Estimates for ideal, clean interfaces

| Formula | Method | Remark | W<sub>sep</sub> [J/m2] |
|---|---|---|---|
| Pm-3m FeNi3(100) on P42/mnm RuIn3(101) | surrogate r2SCAN+rVV10 | this method failed a lab check: work of separation | 3.01 |
| interface between Ce(001) and V<sub>2</sub>C(110) | surrogate r2SCAN+rVV10 | this method has passed no lab check, and failed one on pairs that react | 3.37 |
| cubic RbI(100)/hexagonal Li<sub>3</sub>P(0001) stack | surrogate r2SCAN+rVV10 | - | 0.27 |
| β-Ta<sub>2</sub>N(11-2-1)/orthorhombic Cu<sub>2</sub>SnTe<sub>3</sub>(010) stack | surrogate r2SCAN+rVV10 | - | 2.21 |
| RuAl(110) on MgTiO3(0001) (ilmenite structure) | surrogate r2SCAN+rVV10 | this method failed a lab check: a work of adhesion's change between two substrates | 0.94 |
| P63/mcm Ti5Si3(10-11) on P6/mmm MgB2(10-10) | surrogate r2SCAN+rVV10 | - | 5.01 |
| MgCu2-type YNi<sub>2</sub>(111)/pyrite-type PdAs<sub>2</sub>(111) stack | surrogate r2SCAN+rVV10 | - | 3.91 |
| tetragonal TiGa<sub>3</sub>(112)/hexagonal Nb<sub>2</sub>AlC(0001) stack | surrogate r2SCAN+rVV10 | - | 4.09 |
| monoclinic ScTaO<sub>4</sub>(110)/trigonal GeO<sub>2</sub>(10-10) stack | surrogate r2SCAN+rVV10 | - | 1.79 |
| Pm-3m Pd3Sn(100) on C2/c Cu6Sn5(110) | surrogate r2SCAN+rVV10 | - | 3.18 |
| Cu3Au-type NbIr<sub>3</sub>(111)/monoclinic MoO<sub>2</sub>(100) stack | surrogate r2SCAN+rVV10 | - | 2.79 |
| tetragonal Nb<sub>4</sub>N<sub>5</sub>(100)/tetragonal TaTe<sub>4</sub>(100) stack | surrogate r2SCAN+rVV10 | - | 0.95 |
| interface between AgMg(110) and Si-terminated Mo<sub>5</sub>Si<sub>3</sub>(110) | surrogate r2SCAN+rVV10 | this method has passed no lab check, and failed one on pairs that react | 2.01 |
| orthorhombic perovskite KNbO<sub>3</sub>(100)/cubic HgF<sub>2</sub>(110) stack | surrogate r2SCAN+rVV10 | - | 0.75 |
| SiO<sub>2</sub>(110) (I-42d)/cubic perovskite RbCaF<sub>3</sub>(100) stack | surrogate r2SCAN+rVV10 | - | 1.36 |
| I4/mmm TaNi2(110) on P6/mmm BaAg5(0001) | surrogate r2SCAN+rVV10 | - | 2.57 |
| interface between Ni(001) and Zr-terminated ZrB<sub>2</sub>(0001) | surrogate r2SCAN+rVV10 | this method has passed no lab check, and failed one on pairs that react | 5.08 |
| interface between Ni(111) and TiC(110) | surrogate r2SCAN+rVV10 | this method has passed no lab check, and failed one on pairs that react | 4.84 |
| trigonal Sm<sub>2</sub>O<sub>2</sub>S(0001)/cubic K<sub>2</sub>SnCl<sub>6</sub>(111) stack | surrogate r2SCAN+rVV10 | - | 0.58 |
| AlB2-type ThNi<sub>2</sub>(10-11)/hexagonal TaB<sub>2</sub>(10-11) stack | surrogate r2SCAN+rVV10 | - | 3.21 |
| orthorhombic Pt<sub>3</sub>Ge<sub>2</sub>(100)/cubic YMg(110) stack | surrogate r2SCAN+rVV10 | - | 3.59 |
| Pm-3m LiTl(110) on Fm-3m K2PtCl6(110) | surrogate r2SCAN+rVV10 | this method failed a lab check: work of separation | 0.95 |
| P63/mcm Hf5Ge3(10-10) on Cmcm TiSi2(010) | surrogate r2SCAN+rVV10 | - | 4.18 |
| cubic BaNbO<sub>3</sub>(100)/TiO<sub>2</sub>(100) (P4<sub>2</sub>/mnm) stack | surrogate r2SCAN+rVV10 | this method failed a lab check: work of separation | 1.59 |
| Fm-3m Ir(110) on Fm-3m Ir2P(111) | surrogate r2SCAN+rVV10 | - | 4.41 |
| trigonal HfTe<sub>2</sub>(0001)/tetragonal Nb<sub>4</sub>O<sub>5</sub>(201) stack | surrogate r2SCAN+rVV10 | - | 0.7 |
| cubic ZnSe(110)/distorted antiperovskite Ca<sub>3</sub>AsN(100) stack | surrogate r2SCAN+rVV10 | - | 0.97 |
| zinc-blende AgI(110)/cubic RuSi(110) stack | surrogate r2SCAN+rVV10 | - | 1.19 |
| hexagonal NiAs(10-10)/tetragonal Mo<sub>3</sub>B<sub>2</sub>(201) stack | surrogate r2SCAN+rVV10 | - | 2.59 |
| Fd-3m Pd13Te3(111) on R-3c InF3(0001) | surrogate r2SCAN+rVV10 | this method failed a lab check: work of separation | 0.81 |
| rhombohedral AlF3(0001) deposited on hexagonal BaNiO3(10-10) | surrogate r2SCAN+rVV10 | - | 0.43 |
| interface between Ni(111) and ZnF<sub>2</sub>(100) | surrogate r2SCAN+rVV10 | this method has passed no lab check, and failed one on pairs that react | 0.68 |